Surrogate-model predictions for known or invented materials.

Mn4Cu2Zn3 (C2/m)
functional: ML-DFT (r2SCAN)
mass per unit volume: 7.4 g cm⁻³

Li5VSe4 (P-1, No. 2)
functional: ML-DFT (r2SCAN)
mass per unit volume: 3.4 g cm⁻³